Rough figures, taken from calculations and perturbed at random.

Approximate r2SCAN upper limit of the migration energy for three-dimensional diffusion for Ru migration by the interstitial mechanism in ZrO2 (P21/c, monoclinic, charge +4, unpaired electrons: 2): about 3.07 eV.
With approximate HSE06, the migration energy in the (0 0 1) plane for Sn migration by the vacancy mechanism in Al2O3 (R-3c, corundum, on Al's site, paired with a vacancy of Al, charge -2) (remark: 1 of the search's elastic bands or relaxations gave no result, which could hide a lower path) is 1.89 eV.
As for GeBi2Te4 on BiTeI, the barrier height for electrons going from BiTeI to GeBi₂Te₄ with approximate r2SCAN+rVV10 with HSE06 band edges comes out at 0.35 eV.
In this work, the solute segregation energy ΔE_seg referenced to a bulk-like site in Si for a substitutional Tl impurity (Ge or Si site) at the Si₀.₅Ge₀.₅-on-Si(110) interface (1.19×10¹⁴ cm⁻²) (remark: the alloy is an ordered stand-in) at the approximate r2SCAN level is about -0.17 eV.
For a system consisting of hydrogen diffusing interstitially in wurtzite BeO (+1 charge state), the approximate r2SCAN upper limit of the migration energy for three-dimensional diffusion is 1.0 eV.
Q: What is the approximate r2SCAN energy at the top of the highest solute-atom jump for diffusion of nickel-site tin via nickel vacancies in orthorhombic NiSi? A: 2.01 eV.
System: the Ir Σ9(114) GB with P and H interstitials at sites 1 and 3, respectively; functional: approximate LDA (Quantum ESPRESSO, on a learned potential's structure, mesh ang: 32); grain boundary segregation energy per defect: -1.62 eV.
The E_m along [0 0 1] for iron diffusing interstitially in rutile SnO₂ (+3 charge state, unpaired electrons: 5), according to approximate r2SCAN, is about 0.14 eV.
Note that the approximate r2SCAN (VASP, relaxed) bulk-to-site segregation energy for the Ga dopant occupying Si site 4 in plane 3 of an amorphous Ti₀.₅₀Si₀.₅₀ contact to Si (1 Ti and 4 Si nearest neighbors, sample 1) is -1.09 eV.
For interfacial Ge occupying Al or Ga lattice sites in the Al₀.₂₅Ga₀.₇₅N/GaN(0001) heterostructure (2.85×10¹⁴ cm⁻²), approximate HSE06 gives the site energy when replacing gallium in the interior of GaN, with the main interface site taken as zero as about -0.09 eV.
In the approximate r2SCAN description of cobalt diffusing interstitially in orthorhombic YF₃ (+3 charge state) (remark: At the highest saddle the closed shell isn't the lowest electronic state; If the spin changes on the way, to 4 unpaired electrons, the barrier in r2SCAN could be as low as 2.11 eV; If the spin changes on the way, to 4 unpaired electrons, the barrier in HSE06 could be as low as 1.87 eV; If the spin changes on the way, to 2 unpaired electrons, the barrier in r2SCAN in the smaller cell could be as low as 2.62 eV), the E_m along [0 1 0] is 2.90 eV.
This section concerns Pd solute in W at 400 K, whose GB segregation free energy in approximate r2SCAN is -1.53 eV.
Modelling the Y/Ge(111) interface with approximate r2SCAN with HSE06 band edges, one finds that the Schottky barrier height for holes is 0.5 eV.
For the barrier height for holes going from SrZr₀.₅Hf₀.₅O₃ to SrSnO₃ for the SrZr₀.₅Hf₀.₅O₃–SrSnO₃ heterointerface, pseudomorphic on SrSnO₃(001), the approximate dielectric-dependent hybrid+SOC value is about 0.05 eV.
This section concerns the BeTe(100)/PdP₂O₆(010) heterointerface, whose barrier height for holes going from BeTe to PdP₂O₆ in approximate r2SCAN+rVV10 with HSE06 band edges is about 1.23 eV.
Here the energy at the top of the highest solute-atom jump for diffusion of tungsten-site chromium via tungsten vacancies in bcc W (remark: The final single points moved r2SCAN's barrier by +0.25 eV, so it depends on the k-points, or on which electronic state a run finds) is given by approximate r2SCAN as 1.22 eV.
Approximate HSE06 | O on C's site next to a vacancy of Si in 3C-SiC (F-43m) (remark: v_Si(+1) can rearrange into a lower defect; v_Si can rearrange into a lower defect) | pairing energy (p-type limit, E_F = E_v, positive if bound) | 2.2 eV
Here the Schottky barrier height for holes for Sn(110) deposited on Bi₂S₃(100) (remark: this method failed a lab check: a barrier's change between two metals on one substrate) is given by approximate r2SCAN+rVV10 with HSE06 band edges as 2.42 eV.
